Estimated by a model fitted to DFT

1. rutile germanium(IV) oxide, Cr_i–C_O center: ML-hybrid DFT (HSE06) pairing energy (positive if bound) for EF at the VBM -3.53 eV
2. Cu2O (Pn-3m), Cr migration by the interstitial mechanism, cuprite, charge +1: estimated DFT (r2SCAN) migration barrier 0.52 eV